Surrogate-model predictions

surrogate hybrid DFT (HSE06) predicts that a boron–ruthenium defect pair (B_C–Ru_Si) in 4H-silicon carbide has a binding energy (positive if they attract) (B_C(-1) + Ru_Si(+2) → B_C–Ru_Si(+1)) of 1.91 eV.

ML-predicted hybrid DFT (HSE06) predicts that Lu on Hf's site next to Si on O's site in monoclinic HfO2 in P21/c has a binding energy (positive if they attract) (Lu_Hf(-1) + Si_O(0) → Lu_Hf–Si_O(-1)) of 0.25 eV.

ML-predicted hybrid DFT (HSE06) predicts that a chlorine–tungsten defect pair (Cl_S–W_Zn) in zinc-blende ZnS in No. 216 has a binding energy (positive if they attract) (Cl_S(+1) + W_Zn(-2) → Cl_S–W_Zn(-1)) of 1.44 eV.

estimated hybrid DFT (HSE06) predicts that a fluorine–sulfur defect pair (F_O–S_O) in low quartz (silica) has a binding energy (positive if they attract) (F_O(+1) + S_O(+1) → F_O–S_O(+2)) of -0.47 eV.

ML-predicted hybrid DFT (HSE06) gives a hafnium–tin defect pair (Hf_C–Sn_C) in carbon in No. 227 (remark: shallow levels aren't counted) a transition level below conduction band (+2/+1) of 4.9 eV.

ML-predicted hybrid DFT (HSE06) predicts that a carbon–hydrogen defect pair (C_i–H_i) in indium phosphide has a binding energy (positive if they attract) (C_i(-1) + H_i(+1) → C_i–H_i(0)) of 1.77 eV.

ML-hybrid DFT (HSE06) predicts that a cadmium–rhenium defect pair (Cd_In–Re_In) in bixbyite indium oxide (remark: shallow levels aren't counted) has a transition level above valence band (+2/+1) of 2.28 eV.

ML-hybrid DFT (HSE06) predicts that a tungsten–iron defect pair (W_Ga–Fe_i) in gallium arsenide has a binding energy (positive if they attract) (between neutral defects) of 0.47 eV.

ML-predicted hybrid DFT (HSE06) predicts that C on O's site next to S on O's site in monoclinic ZrO2 in P21/c has a binding energy (positive if they attract) (C_O(+4) + S_O(0) → C_O–S_O(+4)) of 1.13 eV.

ML-estimated hybrid DFT (HSE06) gives Ag on Sn's site next to Hf on Sn's site in rutile SnO2 in P42/mnm a binding energy (positive if they attract) (Fermi level at mid-gap) of 0.45 eV.

ML-predicted hybrid DFT (HSE06) predicts that La on Zr's site next to Sb on Hf's site in HfZrO4 in Pc (an ordered alloy) has a binding energy (positive if they attract) (Fermi level at the host's own trapped hole's level) of -0.03 eV.

surrogate hybrid DFT (HSE06) predicts that an aluminum–gold defect pair (Al_Si–Au_Si) in silicon has a binding energy (positive if they attract) (Al_Si(-1) + Au_Si(+1) + h⁺ → Al_Si–Au_Si(+1)) of 1.27 eV.

surrogate DFT (r2SCAN) predicts that N migration by the interstitial mechanism in GaP in F-43m (zinc-blende, charge +1) has a migration barrier of 1.33 eV.

surrogate hybrid DFT (HSE06) predicts that In on Si's site next to Pd on Si's site in zinc-blende SiGe in F-43m (an ordered alloy) has a binding energy (positive if they attract) (between neutral defects) of 0.43 eV.

surrogate hybrid DFT (HSE06) predicts that a sulfur–tin defect pair (S_N–Sn_Al) in aluminum nitride (remark: shallow levels aren't counted) has a transition level above valence band (0/-1) of 5.41 eV.

ML-predicted hybrid DFT (HSE06) gives a lithium–titanium defect pair (Li_Si–Ti_Zr) in zircon (ZrSiO4) (remark: shallow levels aren't counted) a transition level above valence band (+1/0) of 0.96 eV.

surrogate DFT (r2SCAN) gives fluorine interstitial migration in anatase titanium dioxide in No. 141 (1- charge state) a migration barrier of 0.6 eV.

surrogate hybrid DFT (HSE06) gives Ge on Ga's site next to P on O's site in β-Ga2O3 in C2/m a binding energy (positive if they attract) (between neutral defects) of 2.39 eV.

ML-hybrid DFT (HSE06) predicts that Ga on N's site next to interstitial K in beta-Si3N4 in P63/m has a binding energy (positive if they attract) (Ga_N(-2) + K_i(-1) → Ga_N–K_i(-3)) of 0.35 eV.

estimated hybrid DFT (HSE06) predicts that a silver–hydrogen defect pair (Ag_Y–H_i) in cubic yttrium oxide (remark: shallow levels aren't counted) has a transition level below conduction band (-1/-3) of 1.38 eV.

ML-predicted hybrid DFT (HSE06) predicts that a carbon–scandium defect pair (C_Al–Sc_Al) in θ-alumina in No. 12 has a binding energy (positive if they attract) (C_Al(0) + Sc_Al(0) → C_Al–Sc_Al(0)) of 0.4 eV.

ML-predicted hybrid DFT (HSE06) gives an arsenic–germanium defect pair (As_O–Ge_Cu) in cuprite cuprous oxide (remark: shallow levels aren't counted) a transition level above valence band (+1/0) of 0.36 eV.

ML-predicted hybrid DFT (HSE06) predicts that a strontium–zinc defect pair (Sr_Si–Zn_Hf) in hafnon (hafnium silicate) has a binding energy (positive if they attract) (Sr_Si(+2) + Zn_Hf(0) → Sr_Si–Zn_Hf(+2)) of 1.82 eV.

surrogate DFT (r2SCAN) gives barium interstitial migration in zinc selenide (2+ charge state) a migration barrier of 1.12 eV.